Learned estimates of DFT results for possibly hypothetical materials (not simulated directly):

cubic Pa$_{6}$Si$_{23}$ (Fm$\bar{3}$m) was studied in ML-r2SCAN meta-GGA, where its small-sphere absorption in water over the 700–1350 nm range equals 3.64 μm²/μm³. monoclinic K$_{2}$NaScCl$_{6}$ (P2$_{1}$/c) was studied in ML-r²SCAN+SOC, where its energy separation of the spin-split conduction bands equals 0.0 meV. Within ML-HSE06+D3, MgHgZn2Te4 (I-42m) is found to have a density ρ of 6.02 g cm⁻³. Within ML-r²SCAN+U+rVV10, Ag2HfO3 (Pmmn) is found to have a magnetic moment of 0.000 μ_B/atom. monoclinic praseodymium scandium borate was studied in ML-r2SCAN meta-GGA, where its elastic modulus c$_{13}$ equals 115 GPa. monoclinic Hf$_{3}$Zr$_{4}$N (P2) was studied in ML-r2SCAN meta-GGA (remark: probably metallic, and in good metals electrons carry most of the heat), where its minimum lattice thermal conductivity equals 0.729 W m-1 K-1. tetragonal Te$_{2}$CuIn$_{8}$ (P4/mmm) was studied in ML-r2SCAN meta-GGA, where its bulk modulus divided by modulus of rigidity equals 4.06. Zr4C3P (P63/mmc) was studied in ML-r2SCAN meta-GGA, where its reflectivity (550 nm) equals 43.5 %.